Estimated by a model fitted to DFT

{"formula": "theta-Al2O3", "sg": "C2/m", "case": "Si_Al-Ta_Al pair", "xc": "ML-HSE06", "binding energy with the Fermi level at the valence band's top [eV]": -0.83}
{"formula": "diamond cubic Si", "case": "Co atom at an interstitial site next to an extra, interstitial Fe atom", "xc": "ML-predicted HSE06", "remark": "shallow levels aren't counted", "transition level above valence band (+1/0) [eV]": 1.02}
{"formula": "3C-SiC", "sg": "F-43m", "case": "O_Si-F_i complex", "xc": "ML-predicted HSE06", "binding energy (positive if they attract) (O_Si(0) + F_i(-1) → O_Si–F_i(-1)) [eV]": 1.7}
{"formula": "zinc-blende GaAs", "case": "Zr substituting for Ga directly beside the Cl-on-As substitution", "xc": "ML-predicted HSE06", "remark": "shallow levels aren't counted", "thermodynamic charge transition level (+3/+1) from the valence band [eV]": 0.51}
{"formula": "YF3", "sg": "Pnma", "case": "Au interstitial in charge state +3, orthorhombic", "xc": "surrogate r2SCAN", "migration barrier [eV]": 1.98}
{"formula": "zircon-type ZrSiO4", "case": "nearest-neighbor pair of a missing O atom and Zr on the O site", "xc": "surrogate HSE06", "energy lowering upon pairing, Zr_O(+4) + v_O(+2) → Zr_O–v_O(+6) [eV]": -0.97}
{"formula": "monoclinic ZrO2", "sg": "P21/c", "case": "As on Zr's site next to Cl on O's site", "xc": "ML-estimated HSE06", "remark": "shallow levels aren't counted", "thermodynamic -2/-4 level above the valence band [eV]": 5.14}
{"formula": "rock-salt MgO", "case": "Na on the Mg site paired with a Cr interstitial", "xc": "estimated HSE06", "energy gain upon Na_Mg(-1) + Cr_i(+3) → Na_Mg–Cr_i(+2) [eV]": 1.57}
{"formula": "α-quartz SiO2", "case": "Br_O-Sn_Si pair", "xc": "ML-HSE06", "binding energy at E_F = mid-gap [eV]": 0.44}
{"formula": "monoclinic HfO2", "case": "complex of substitutional Al on the Hf sublattice and Re at a Hf site", "xc": "surrogate HSE06", "remark": "shallow levels aren't counted", "+1/0 thermodynamic level (from VBM) [eV]": 2.92}
{"formula": "rutile TiO2", "case": "substitutional tungsten on the titanium sublattice beside phosphorus in place of one oxygen atom", "xc": "ML-estimated HSE06", "remark": "shallow levels aren't counted", "thermodynamic +1/0 level above the valence band [eV]": 2.9}
{"formula": "bulk 2H-MoS2", "case": "nearest-neighbour configuration of one Ni atom in place of a host Mo atom and Mn occupying one Mo site", "xc": "ML-predicted HSE06", "binding energy (positive if they attract) (between neutral defects) [eV]": 0.35}
{"formula": "h-BN", "case": "vacancy left by a missing B atom immediately neighbouring a single In atom replacing B", "xc": "ML-HSE06", "remark": "shallow levels aren't counted", "position of the -1/-2 level above the VBM [eV]": 3.76}
{"formula": "zinc-blende ZnS", "case": "F_S-F_i pair", "xc": "surrogate HSE06", "remark": "shallow levels aren't counted", "E(0/-2) − E_VBM [eV]": 3.34}
{"formula": "LiTaO3", "case": "Sn in interstitial configuration carrying total charge +2, rhombohedral", "xc": "ML-HSE06", "long-range migration barrier [eV]": 1.68}
{"formula": "monoclinic Ga2O3", "case": "Mo on Ga's site next to interstitial Ga", "xc": "estimated HSE06", "remark": "shallow levels aren't counted", "transition level above valence band (+4/+3) [eV]": 1.75}
{"formula": "zinc-blende ZnSe", "case": "Ca_Zn-Sn_Zn pair", "xc": "ML-predicted HSE06", "binding energy (attraction positive) for Ca_Zn(0) + Sn_Zn(+2) → Ca_Zn–Sn_Zn(+2) [eV]": 0.11}
{"formula": "cuprite Cu2O", "case": "V_O vacancy beside Fe on the Cu site", "xc": "ML-HSE06", "remark": "shallow levels aren't counted", "ε(+1/0) referenced to the valence band edge [eV]": 1.15}
{"formula": "ZnTe", "case": "Cd atom at an interstitial site in charge state +2, zinc-blende", "xc": "surrogate r2SCAN", "energy barrier for diffusion (excluding formation) [eV]": 0.54}
{"formula": "wurtzite AlN", "sg": "P63mc", "case": "Fe on Al's site next to Te on N's site", "xc": "ML-predicted HSE06", "binding energy when E_F lies at the conduction band's bottom [eV]": 1.26}
{"formula": "HfZrO4", "sg": "Pc", "case": "Zn at a site normally held by Hf and a vacant O site side by side, an ordered alloy", "xc": "ML-predicted HSE06", "complex binding energy for total charge -2 [eV]": 0.98}
{"formula": "zinc-blende InP", "case": "H_int in the -1 charge state", "xc": "ML-estimated HSE06", "long-range migration barrier [eV]": 1.11}
{"formula": "diamond-cubic Ge", "sg": "Fd-3m", "case": "interstitial Ni in the first coordination shell of Zn occupying one Ge site", "xc": "surrogate HSE06", "neutral-state association energy [eV]": 0.74}
{"formula": "bixbyite In2O3", "case": "nearest-neighbor pair of interstitial copper and magnesium on the indium site", "xc": "surrogate HSE06", "remark": "shallow levels aren't counted", "+2/+1 charge-state transition energy above the VBM [eV]": 0.7}
{"formula": "wurtzite GaN", "case": "complex of Fe in place of one Ga atom and Mo replacing a Ga atom", "xc": "ML-estimated HSE06", "binding energy in the neutral charge state [eV]": 0.48}
{"formula": "tungstenite (WS2)", "sg": "P63/mmc", "case": "substitutional Ta on the W site and the Lu-on-W substitution on neighbouring sites", "xc": "ML-HSE06", "binding energy of the complex formed via Lu_W(-1) + Ta_W(-1) → Lu_W–Ta_W(-2) [eV]": -0.63}
{"formula": "crystalline InGaZnO4, with Ga and Zn ordered in rows", "case": "substitutional tungsten on the zinc sublattice beside scandium on the zinc site", "xc": "ML-HSE06", "pair binding energy (Sc_Zn(+1) + W_Zn(+3) → Sc_Zn–W_Zn(+4)) [eV]": -0.77}
{"formula": "rhombohedral LaAlO3", "case": "first-neighbour pair formed by B occupying one La site and one F atom in place of a host O atom", "xc": "ML-predicted HSE06", "binding energy of the complex formed via B_La(+1) + F_O(+1) → B_La–F_O(+2) [eV]": 0.35}
{"formula": "In0.5Ga0.5As, with In and Ga in alternate (001) planes (the real alloy is mostly random)", "case": "Mo at a site normally held by Ga and the O-on-As substitution side by side", "xc": "ML-HSE06", "binding energy for all-neutral constituents [eV]": 0.54}
{"formula": "zinc-blende SiGe", "case": "complex of O substituting for Si and S on the Ge sublattice at nearest-neighbour separation, an ordered alloy", "xc": "ML-predicted HSE06", "remark": "shallow levels aren't counted", "energy of the +2/+1 transition above the valence band top [eV]": 0.27}
{"formula": "Si2N2O", "sg": "Cmc21", "case": "Ba substituting for Si paired with As substituting for N at nearest-neighbour distance", "xc": "surrogate HSE06", "remark": "shallow levels aren't counted", "+3/+2 level relative to the VBM [eV]": 0.74}
{"formula": "zinc-blende AlAs", "case": "complex of a vacancy on the Al site and an extra, interstitial Co atom", "xc": "ML-HSE06", "binding energy (positive if they attract) (v_Al(-2) + Co_i(+1) → v_Al–Co_i(-1)) [eV]": 1.54}